Estimated by a model fitted to DFT

ThNi2(0001) [P6/mmm] on an ErAs(100) [Fm-3m] substrate by ML-predicted r2SCAN+rVV10 => ideal work of separation 2.4 J/m2
MoS2(0001) [R3m] on a CdSe(0001)B [P63mc] substrate by ML-predicted r2SCAN+rVV10 => ideal work of separation 0.3 J/m2
La2O2Se(01-11) [P-3m1] on a PbI2(0001) [P63mc] substrate by ML-predicted r2SCAN+rVV10 => ideal work of separation 0.2 J/m2
P41212 TeO2(100) on R-3m KLaO2(10-14) by ML-predicted r2SCAN+rVV10 => ideal work of separation 0.7 J/m2
Fm-3m LaMg3(111) on Fd-3m LaMg2(111) by ML-predicted r2SCAN+rVV10 => ideal work of separation 1.8 J/m2
Mg(0001) [P63/mmc] on a ZrMo2(110) [Fd-3m] substrate by ML-predicted r2SCAN+rVV10 => ideal work of separation 2.5 J/m2
NbSi2(10-10) [P6222] on an In(110) [I4/mmm] substrate by ML-predicted r2SCAN+rVV10 => ideal work of separation 2.1 J/m2
CuS2(100) [Pa-3] on a Ba2SnO4(001) [I4/mmm] substrate by ML-predicted r2SCAN+rVV10 (remark: this method failed a lab check: work of separation) => ideal work of separation 0.5 J/m2
TiRu(100) [Pm-3m] on a CaMg2Bi2(10-11) [P-3m1] substrate by ML-predicted r2SCAN+rVV10 (remark: this method failed a lab check: work of separation) => ideal work of separation 2 J/m2
P4/nmm Ta2Se(001) on Fd-3m La2Sn2O7(100) by ML-predicted r2SCAN+rVV10 (remark: this method failed a lab check: work of separation) => ideal work of separation 0.5 J/m2
Fm-3m Al(111) on R-3m SrNiF6(11-20) by ML-predicted r2SCAN+rVV10 (remark: this method failed a lab check: work of separation) => ideal work of separation 3.4 J/m2
Ru7B3(0001) [P63mc] on a Na2O(111) [Fm-3m] substrate by ML-predicted r2SCAN+rVV10 (remark: this method failed a lab check: work of separation) => ideal work of separation 1.6 J/m2
Sb2Te(0001) [P-3m1] on a ScN(100) [Fm-3m] substrate by ML-predicted r2SCAN+rVV10 (remark: this method failed a lab check: work of separation) => ideal work of separation 0.5 J/m2
AcH2(111) [Fm-3m] on a TaB2(0001) [P6/mmm] substrate by ML-predicted r2SCAN+rVV10 => ideal work of separation 2.6 J/m2
Ho(10-10) [P63/mmc] on a NiB(010) [Cmcm] substrate by ML-predicted r2SCAN+rVV10 => ideal work of separation 3.4 J/m2
Ta2B(001) [I4/mcm] on a Li(111) [Im-3m] substrate by ML-predicted r2SCAN+rVV10 => ideal work of separation 2.3 J/m2
WC(10-11) [P-6m2] on a CoSi(111) [P213] substrate by ML-predicted r2SCAN+rVV10 => ideal work of separation 4.4 J/m2
NiMnSb(100) [F-43m] on a WSi2(001) [I4/mmm] substrate by ML-predicted r2SCAN+rVV10 => ideal work of separation 3.3 J/m2
Ca(100) [Fm-3m] on a Sr2TiO4(001) [I4/mmm] substrate by ML-predicted r2SCAN+rVV10 (remark: this method failed a lab check: work of separation) => ideal work of separation 1.4 J/m2
K2Te(110) [Fm-3m] on a PbF2(110) [Fm-3m] substrate by ML-predicted r2SCAN+rVV10 => ideal work of separation 0.6 J/m2
TiC(100) [Fm-3m] on a Ni3Ge(100) [Pm-3m] substrate by ML-predicted r2SCAN+rVV10 => ideal work of separation 4.1 J/m2
TiRu(110) [Pm-3m] on a Ni(100) [Fm-3m] substrate by ML-predicted r2SCAN+rVV10 => ideal work of separation 4.9 J/m2
Im-3m Nb(110) on P-31c Ti6O(10-10) by ML-predicted r2SCAN+rVV10 => ideal work of separation 4.1 J/m2
NbIr(100) [P4/mmm] on a Na2O(111) [Fm-3m] substrate by ML-predicted r2SCAN+rVV10 (remark: this method failed a lab check: work of separation) => ideal work of separation 1.4 J/m2
CuS(0001) [P63/mmc] on a ZnS(10-10) [P63mc] [4H polytype] substrate by ML-predicted r2SCAN+rVV10 (remark: this method failed a lab check: work of separation) => ideal work of separation 1.1 J/m2
Pbam Ru5Si3(010) on Pm-3m ZrRu(110) by ML-predicted r2SCAN+rVV10 => ideal work of separation 4.3 J/m2
Im-3m W(110) on R3m Sb2TeSe2(0001) by ML-predicted r2SCAN+rVV10 (remark: this method failed a lab check: work of separation) => ideal work of separation 2.3 J/m2
W(110) [Im-3m] on a TaN(100) [Fm-3m] substrate by ML-predicted r2SCAN+rVV10 => ideal work of separation 4.1 J/m2
Mg(10-10) [P63/mmc] on a TlBiS2(0001) [R-3m] substrate by ML-predicted r2SCAN+rVV10 (remark: this method failed a lab check: work of separation) => ideal work of separation 0.3 J/m2
TaAs(001) [I41md] on a PdTe(10-10) [P63/mmc] substrate by ML-predicted r2SCAN+rVV10 => ideal work of separation 2.8 J/m2
NiSi(001) [Pnma] on a CaWO4(001) [I41/a] substrate by ML-predicted r2SCAN+rVV10 (remark: this method failed a lab check: work of separation) => ideal work of separation 0.8 J/m2
CaMg2N2(10-11) [P-3m1] on a RbN3(112) [I4/mcm] substrate by ML-predicted r2SCAN+rVV10 => ideal work of separation 0.5 J/m2